Surrogate-model predictions

According to ML-predicted r2SCAN+rVV10, Fm-3m Pt(111) on Pnna BiTaO4(010) (remark: this method failed a lab check: work of separation) has a work of separation of 0.77 J/m².
At the ML-predicted r2SCAN+rVV10 level, MgAu (100) covered by Ni$_{2}$B (101) shows a work of separation of 3.27 J/m².
At the ML-predicted r2SCAN+rVV10 level, Tm (0001) covered by Nb$_{2}$Se (100) shows a work of separation of 2.62 J/m².
At the ML-predicted r2SCAN+rVV10 level, MoO$_{3}$ (100) covered by YCo$_{5}$ (10$\bar{1}$0) (remark: this method failed a lab check: work of separation) shows a work of separation of 3.15 J/m².
At the ML-predicted r2SCAN+rVV10 level, Ca$_{2}$SnO$_{4}$ (010) covered by Y$_{5}$Si$_{3}$ (10$\bar{1}$0) (remark: this method failed a lab check: work of separation) shows a work of separation of 3.66 J/m².
At the ML-predicted r2SCAN+rVV10 level, Pt$_{3}$Ge (101) covered by SrTl (110) shows a work of separation of 2.45 J/m².
According to ML-predicted r2SCAN+rVV10, Fm-3m LaMg3(111) on Fm-3m Cu(110) has a work of separation of 2.72 J/m².
According to ML-predicted r2SCAN+rVV10, Au (111) bonded to BaO-terminated BaSnO$_{3}$ (001) (remark: this method failed a lab check: a work of adhesion's change between two substrates) has a work of separation of 0.58 J/m².
At the ML-predicted r2SCAN+rVV10 level, Ni (100) covered by ZrNi$_{3}$ (10$\bar{1}$1) shows a work of separation of 4.3 J/m².
According to ML-predicted r2SCAN+rVV10, R-3m Ba3Nb2O8(0001) on 6H SiC(0001)A has a work of separation of 2.29 J/m².
At the ML-predicted r2SCAN+rVV10 level, Re(0001) on Ga2O3(11−20) (corundum structure) (remark: this method failed a lab check: a work of adhesion's change between two substrates) shows a work of separation of 2.04 J/m².
At the ML-predicted r2SCAN+rVV10 level, NiO (100) covered by MgAl$_{2}$O$_{4}$ (100) shows a work of separation of 1.3 J/m².
According to ML-predicted r2SCAN+rVV10, Ti$_{2}$N (210) covered by Zr (10$\bar{1}$0) has a work of separation of 4.02 J/m².
According to ML-predicted r2SCAN+rVV10, P6/mmm YSi2(11-20) on I4/mcm Hf2Si(211) has a work of separation of 2.65 J/m².
According to ML-predicted r2SCAN+rVV10, SnS (100) covered by MgB$_{2}$ (10$\bar{1}$1) (remark: this method failed a lab check: work of separation) has a work of separation of 0.94 J/m².
According to ML-predicted r2SCAN+rVV10, HfGeO$_{4}$ (001) covered by Li$_{2}$S (111) has a work of separation of 0.58 J/m².
At the ML-predicted r2SCAN+rVV10 level, PtSb (10$\bar{1}$0) covered by Bi$_{3}$Se$_{4}$ (0001) shows a work of separation of 0.28 J/m².
At the ML-predicted r2SCAN+rVV10 level, B$_{6}$As (10$\bar{1}$1) covered by Ru$_{2}$Si (010) (remark: this method failed a lab check: work of separation) shows a work of separation of 3.66 J/m².
According to ML-predicted r2SCAN+rVV10, SrTe (100) covered by Ag$_{2}$BaGeS$_{4}$ (001) has a work of separation of 0.66 J/m².
At the ML-predicted r2SCAN+rVV10 level, P63mc ZnO(0001)A on I4/mmm Na4OI2(001) shows a work of separation of 0.56 J/m².
At the ML-predicted r2SCAN+rVV10 level, Li$_{2}$S (111) covered by Cs$_{2}$P$_{3}$ (111) shows a work of separation of 0.27 J/m².
At the ML-predicted r2SCAN+rVV10 level, LaInO$_{3}$ (100) covered by CuS$_{2}$ (110) (remark: this method failed a lab check: work of separation) shows a work of separation of 1.22 J/m².
At the ML-predicted r2SCAN+rVV10 level, CuAu (101) bonded to Ti-terminated Ti$_{5}$Si$_{3}$ (0001) (remark: this method has passed no lab check, and failed one on pairs that react) shows a work of separation of 3.41 J/m².
According to ML-predicted r2SCAN+rVV10, SrBiO$_{3}$ (010) covered by Au (100) (remark: this method failed a lab check: work of separation) has a work of separation of 1.25 J/m².